Machine-learning estimates for real and hypothetical materials (not simulated directly):

Crystal & Symmetry & Method & Result \\
\hline
Ga4Co3AgSe10 & I-4 & ML-r2SCAN meta-GGA & hole mass 2.51 m_e \\
BaBe2Ge2O7 & Pmn21, #31 & ML-r2SCAN meta-GGA & hole mass 6.2 m_e \\
(NH4)3(HSO4)(SO4) & C2 & ML-r2SCAN+rVV10 & hole mass 18.1 m_e \\
La(BF4)3 & P63/m, #176 & ML-r2SCAN meta-GGA & hole mass 23.8 m_e \\
CdIn2SiN4 & I-42m, #121 & ML-r2SCAN meta-GGA & hole mass 1.06 m_e \\
C7H7ClCuNO & P21/c, #14 & ML-r2SCAN+rVV10 & hole mass 9.4 m_e \\
RbMgWO5 & C2/c, #15 & ML-r2SCAN+U & hole mass 5.0 m_e \\
La2NBr3 & C2/m, #12 & ML-r2SCAN+rVV10 & hole mass 3.8 m_e \\
NaAcTiO4 & P4/nmm, #129 & ML-r2SCAN meta-GGA & hole mass 3.5 m_e \\
Sc3BO6 & R-3, #148 & ML-r2SCAN meta-GGA & hole mass 3.3 m_e \\
NiGeSe3 & C2/m, #12 & ML-r2SCAN+rVV10 & hole mass 1.54 m_e \\
cesium hexabromotitanate & P-3m1, #164 & ML-r2SCAN meta-GGA & hole mass 1.80 m_e \\
Li4SiHg2GeO8 & I-4m2, #119 & ML-r2SCAN+rVV10 & hole mass 2.19 m_e \\
Sr5Ca2Mg5O12 & P21/c & ML-r2SCAN, averaged at 300 K, over all directions & mean hole mass 3.5 mₑ \\
barium yttrium tantalate & R-3, #148 & ML-r2SCAN meta-GGA & hole mass 2.76 m_e \\
Cs2MgPo2 & Ibam, #72 & ML-r2SCAN+rVV10 & hole mass 1.66 m_e \\
Na11NbBi6O16 & Cm, #8 & ML-r2SCAN+rVV10 & hole mass 2.23 m_e \\
Ca2AlSbO6 & R3 & ML-r2SCAN meta-GGA & hole mass 3.5 m_e \\
K3GaGeBS6 & R3, #146 & ML-r2SCAN meta-GGA & hole mass 9.4 m_e \\
Rb3Pb2USe6 & P63cm, #185 & ML-r2SCAN+rVV10 & hole mass 1.91 m_e \\
N9H6AlO8 & P-1, #2 & ML-r2SCAN+rVV10 & hole mass 10.7 m_e \\
Ti2PdRuSn2 & Pm, #6 & ML-r2SCAN meta-GGA & hole mass 1.43 m_e \\
Mg2SnGeP4 & Pna21, #33 & ML-r2SCAN, without spin-orbit coupling, averaged at 300 K, over all directions & mean hole mass 0.78 mₑ \\
C10H14N2O2S & P-1, #2 & ML-r2SCAN+rVV10 & hole mass 9.3 m_e \\